According to ML-r²SCAN with HSE06 band edges, the TaV2/β-Ga2O3 (001) metal-semiconductor junction (remark: this method failed a lab check) has an n-SBH of 0.05 eV.
At the ML-DFT-r2SCAN level, Fe and Er on each other's sites in ErFe6Ge6 in P6/mmm (charge: 0) shows an energy cost of swapping two nearby atoms of 2.65 eV.